Surrogate-model predictions

formula & symmetry & system & functional & migration barrier [eV] \\
\hline
4H-SiC & P6_3mc & Si-vacancy-assisted migration of Si-site Cr, +1 charge state & ML-estimated r²SCAN & 4.97 \\